# Output of a DFT surrogate

ZnCdSe (Zn content 43.75%)–Al₀.₆₈₇₅Ga₀.₃₁₂₅As₀.₈₁₂₅Sb₀.₁₈₇₅ heterointerface, strained to InP (001); ML-HSE06 with spin–orbit coupling (remark: this method failed a lab check); hole barrier from Zn₀.₄₃₇₅Cd₀.₅₆₂₅Se into Al₀.₆₈₇₅Ga₀.₃₁₂₅As₀.₈₁₂₅Sb₀.₁₈₇₅ -0.86 eV
Ge–InAlP (In content 75%) heterointerface, strained to InAs (001); ML-HSE06 with spin–orbit coupling (remark: this method failed a lab check); hole barrier from Ge into In₀.₇₅Al₀.₂₅P 1.03 eV
GaP/In0.4375Al0.5625As0.25P0.75 on GaAs(001); ML-HSE06 with spin–orbit coupling (remark: this method failed a lab check); hole barrier from GaP into In₀.₄₃₇₅Al₀.₅₆₂₅As₀.₂₅P₀.₇₅ 0.33 eV
SiGe (Ge content 65.625%)–SiGe (Ge content 81.25%) heterointerface, strained to Si (001); ML-HSE06 with spin–orbit coupling (remark: this method failed a lab check); hole barrier from Si₀.₃₄₃₇₅Ge₀.₆₅₆₂₅ into Si₀.₁₈₇₅Ge₀.₈₁₂₅ -0.16 eV
Al0.625Ga0.375N/In0.375Ga0.625N on Al0.1875Ga0.8125N(0001); ML-HSE06 with spin–orbit coupling (remark: this method failed a lab check); hole barrier from Al₀.₆₂₅Ga₀.₃₇₅N into In₀.₃₇₅Ga₀.₆₂₅N -0.82 eV
GaAsSb (Sb content 43.75%)–In₀.₆₂₅Ga₀.₃₇₅As₀.₄₃₇₅P₀.₅₆₂₅ heterointerface, strained to GaAs (001); ML-HSE06 with spin–orbit coupling (remark: this method failed a lab check); hole barrier from GaAs₀.₅₆₂₅Sb₀.₄₃₇₅ into In₀.₆₂₅Ga₀.₃₇₅As₀.₄₃₇₅P₀.₅₆₂₅ 0.68 eV
AlP–AlAsP (P content 43.75%) heterointerface, strained to Si₀.₈₇₅Ge₀.₁₂₅ (110); ML-HSE06 with spin–orbit coupling (remark: this method failed a lab check); hole barrier from AlP into AlAs₀.₅₆₂₅P₀.₄₃₇₅ -0.41 eV
In0.625Ga0.375Sb/In0.25Al0.75As0.1875Sb0.8125 on In0.125Al0.875Sb(001); ML-HSE06 with spin–orbit coupling (remark: this method failed a lab check); hole barrier from In₀.₆₂₅Ga₀.₃₇₅Sb into In₀.₂₅Al₀.₇₅As₀.₁₈₇₅Sb₀.₈₁₂₅ 0.50 eV
In₀.₂₅Al₀.₄₃₇₅Ga₀.₃₁₂₅N–AlGaN (Al content 18.75%) heterointerface, strained to GaN (0001); ML-HSE06 with spin–orbit coupling (remark: this method failed a lab check); hole barrier from In₀.₂₅Al₀.₄₃₇₅Ga₀.₃₁₂₅N into Al₀.₁₈₇₅Ga₀.₈₁₂₅N 0.14 eV
ZnSe0.0625Te0.9375/Hg0.1875Cd0.8125S0.375Se0.625 on ZnTe(001); ML-HSE06 with spin–orbit coupling (remark: this method failed a lab check); hole barrier from ZnSe₀.₀₆₂₅Te₀.₉₃₇₅ into Hg₀.₁₈₇₅Cd₀.₈₁₂₅S₀.₃₇₅Se₀.₆₂₅ 0.75 eV
InAlP (In content 68.75%)–Al₀.₉₃₇₅Ga₀.₀₆₂₅As₀.₆₂₅P₀.₃₇₅ heterointerface, strained to In₀.₁₂₅Ga₀.₈₇₅As (001); ML-HSE06 with spin–orbit coupling (remark: this method failed a lab check); hole barrier from In₀.₆₈₇₅Al₀.₃₁₂₅P into Al₀.₉₃₇₅Ga₀.₀₆₂₅As₀.₆₂₅P₀.₃₇₅ -0.02 eV
In₀.₆₂₅Al₀.₁₂₅Ga₀.₂₅As₀.₁₂₅P₀.₈₇₅–GaAsSb (Sb content 81.25%) heterointerface, strained to GaAs₀.₆₈₇₅Sb₀.₃₁₂₅ (001); ML-HSE06 with spin–orbit coupling (remark: this method failed a lab check); hole barrier from In₀.₆₂₅Al₀.₁₂₅Ga₀.₂₅As₀.₁₂₅P₀.₈₇₅ into GaAs₀.₁₈₇₅Sb₀.₈₁₂₅ -1.18 eV
In0.875Ga0.125As0.8125Sb0.1875/In0.875Ga0.125As on In0.375Ga0.625Sb(001); ML-HSE06 with spin–orbit coupling (remark: this method failed a lab check); hole barrier from In₀.₈₇₅Ga₀.₁₂₅As₀.₈₁₂₅Sb₀.₁₈₇₅ into In₀.₈₇₅Ga₀.₁₂₅As 0.08 eV
Hg₀.₆₂₅Zn₀.₃₇₅Se₀.₀₆₂₅Te₀.₉₃₇₅–ZnSTe (Te content 62.5%) heterointerface, strained to CdSe₀.₅Te₀.₅ (110); ML-HSE06 with spin–orbit coupling (remark: this method failed a lab check); hole barrier from Hg₀.₆₂₅Zn₀.₃₇₅Se₀.₀₆₂₅Te₀.₉₃₇₅ into ZnS₀.₃₇₅Te₀.₆₂₅ 0.27 eV
In₀.₁₂₅Al₀.₈₁₂₅Ga₀.₀₆₂₅Sb–AlAs heterointerface, strained to InP (001); ML-HSE06 with spin–orbit coupling (remark: this method failed a lab check); hole barrier from In₀.₁₂₅Al₀.₈₁₂₅Ga₀.₀₆₂₅Sb into AlAs 1.00 eV
Al₀.₁₈₇₅Ga₀.₈₁₂₅As₀.₈₇₅P₀.₁₂₅–Al₀.₀₆₂₅Ga₀.₉₃₇₅As₀.₉₃₇₅P₀.₀₆₂₅ heterointerface, strained to ZnSe₀.₉₃₇₅Te₀.₀₆₂₅ (001); ML-HSE06 with spin–orbit coupling (remark: this method failed a lab check); hole barrier from Al₀.₁₈₇₅Ga₀.₈₁₂₅As₀.₈₇₅P₀.₁₂₅ into Al₀.₀₆₂₅Ga₀.₉₃₇₅As₀.₉₃₇₅P₀.₀₆₂₅ -0.09 eV